| formula | space group | theory | unscreened plasma energy of free electrons [eV] |
|---|---|---|---|
| orthorhombic Au₃PdCu₁₃ScMg₂ | No. 70 | ML-r2SCAN | 5.26 |
| Mg4Rh2Ag3 | P-3m1 | ML-r2SCAN | 5.41 |